Machine-learning estimates, not calculations

Task: estimate the ML-estimated r2SCAN result for migration of the N<sub>Si</sub>–V<sub>Si</sub> pair in 4H-silicon carbide (neutral charge state).
Answer: migration barrier 6.57 eV